Estimated by a model fitted to DFT

- rutile GeO₂, interstitial antimony diffusion, +3 charge state: surrogate HSE06 migration barrier 1.74 eV
- h-BN, In_B–Ta_B center: ML-HSE06 binding energy for In_B× + Ta_B•• ⇌ (In_B-Ta_B)•• (> 0 is attractive) 0.52 eV
- bixbyite In₂O₃, Be_In–Se_O center: estimated HSE06 binding energy for Be_In′ + Se_O•• ⇌ (Be_In-Se_O)• (> 0 is attractive) 2.25 eV
- rhombohedral LiO₃Ta, selenium–vacancy pair moving on the oxygen sublattice, +2 charge state: ML-r2SCAN migration barrier 2.42 eV
- AsGa, Sn_Ga–Zr_Ga center: surrogate HSE06 (remark: shallow levels aren't counted) (2+/0) thermodynamic transition level above the valence band edge 1.34 eV
- zircon-type HfO₄Si, C_O–Feᵢ center: ML-HSE06 binding energy for C_O•• + Feᵢ•• ⇌ (C_O-Feᵢ)•••• (> 0 is attractive) 0.67 eV
- 2H-Se₂W, Ca_W–La_W center: ML-HSE06 binding energy for Ca_W′ + La_W′ ⇌ (Ca_W-La_W)′′ (> 0 is attractive) 0.65 eV
- rutile SnO2 [P42/mnm], interstitial Cr next to interstitial N: estimated HSE06 binding energy for Crᵢ••• + Nᵢ•• ⇌ (Crᵢ-Nᵢ)••••• (> 0 is attractive) -1.52 eV
- MgO, rhenium–vacancy pair moving on the magnesium sublattice, -2 charge state: estimated r2SCAN migration barrier 2.73 eV
- 3C-CSi, Ge_Si–Hᵢ center: ML-predicted HSE06 binding energy for neutral pair from neutral constituents (> 0 is attractive) 0.13 eV
- GaN, Ge_Ga–Feᵢ center: ML-HSE06 binding energy for Ge_Ga• + Feᵢ× ⇌ (Ge_Ga-Feᵢ)• (> 0 is attractive) 0.02 eV
- InGaZnO4 [P2/m], Be on In's site next to Mn on In's site, an ordered alloy: surrogate HSE06 binding energy for Be_In′ + Mn_In× ⇌ (Be_In-Mn_In)′ (> 0 is attractive) 0.03 eV
- OZn, tin–vacancy pair moving on the zinc sublattice, -2 charge state: surrogate HSE06 migration barrier 1.34 eV
- tetragonal SrTiO3 [I4/mcm], Na on Sr's site next to Ni on Ti's site: ML-predicted HSE06 binding energy for Na_Sr′ + Ni_Ti× + 2 h⁺ ⇌ (Na_Sr-Ni_Ti)• (> 0 is attractive) 0.35 eV
- α-Al₂O₃ [R-3c, no. 167], B_Al–Si_Al center: ML-HSE06 binding energy for B_Al× + Si_Al′ ⇌ (B_Al-Si_Al)′ (> 0 is attractive) 1.52 eV
- baddeleyite (O₂Zr), In_Zr–Fᵢ center: ML-HSE06 (remark: shallow levels aren't counted) (0/2-) thermodynamic transition level above the valence band edge 1.69 eV